Surrogate-model predictions

A defect pair of vanadium at an interstitial site and S incorporated on the Si sublattice in 4H-SiC in P6$_3$mc, no. 186 was studied in ML-predicted HSE06 (remark: shallow levels aren't counted), where its transition level above valence band (+1/0) equals 2.33 eV.
Within estimated r²SCAN, $\mathrm{Va_{Ge}}$-mediated $\mathrm{Fe_{Ge}}$ diffusion in Ge (singly positive) is found to have a migration barrier of 0.9 eV.
Within surrogate HSE06, the Se-F pair ($\mathrm{Se_{O}}$–$\mathrm{F_{O}}$) in ferroelectric orthorhombic HfO$_2$ (remark: shallow levels aren't counted) is found to have a transition level above valence band (+1/-1) of 5.31 eV.
Within ML-predicted r²SCAN, $\mathrm{Ti_{i}}$ diffusion in ordered zinc-blende In$_{0.5}$Ga$_{0.5}$As (singly positive) is found to have a migration barrier of 0.94 eV.
The Cu-Na pair ($\mathrm{Cu_{i}}$–$\mathrm{Na_{Ga}}$) in GaAs was studied in surrogate HSE06, where its binding energy (positive if they attract) (between neutral defects) equals 2 eV.
Within ML-estimated HSE06, interstitial Fe next to interstitial H in bixbyite In2O3 in Ia-3 (remark: shallow levels aren't counted) is found to have a transition level above valence band (+2/+1) of 2.02 eV.
The Pt-Be pair ($\mathrm{Pt_{Si}}$–$\mathrm{Be_{Si}}$) in Si was studied in ML-predicted HSE06, where its binding energy (positive if they attract) (between neutral defects) equals 2.36 eV.
The S-As pair ($\mathrm{S_{O}}$–$\mathrm{As_{Zn}}$) in ZnO was studied in ML-HSE06, where its binding energy (positive if they attract) (between neutral defects) equals 0.29 eV.